ML-r2SCAN+rVV10 gives triclinic C14H24YKN2O6S2 (P-1, triclinic) a predicted band gap of 3.75 eV.